La₂MnAl₆Rh₅ (C222) was studied in ML-r2SCAN, where its resistivity at 300 K equals 43 μΩ cm. Within ML-r2SCAN, ZrPd2Ge2 (I4/mmm) is found to have a resistivity at 300 K of 23 μΩ cm.